Machine-learning estimates, not calculations

formula, functional, remark, work of interfacial separation [J m-2]
orthorhombic FeAl6(001) on top of rhombohedral GeSb2Te4(0001), estimated r2SCAN+rVV10, this method failed a lab check: work of separation, 1
I41/amd Sn(101) on Imma Zn2SnO4(010) [spinel (110)], estimated r2SCAN+rVV10, this method failed a lab check: work of separation, 1.72
P63/mmc C(0001) on F-43m CuCl(111)A, estimated r2SCAN+rVV10, this method failed a lab check: work of separation, 0.23
I4/mmm In(101) on P-3m1 MgCl2(0001), estimated r2SCAN+rVV10, this method failed a lab check: work of separation, 0.21
P63/mmc Ti(0001) on R-3m RbPrSe2(0001), estimated r2SCAN+rVV10, this method failed a lab check: work of separation, 0.45
hexagonal Pd2Si(11-21) on top of tetragonal TaO2(100), estimated r2SCAN+rVV10, -, 1.36
tetragonal TaP(101) on top of cubic SrMg(110), estimated r2SCAN+rVV10, -, 2.57
tetragonal TaP(001) on top of tetragonal Nb5Se4(110), estimated r2SCAN+rVV10, -, 3.07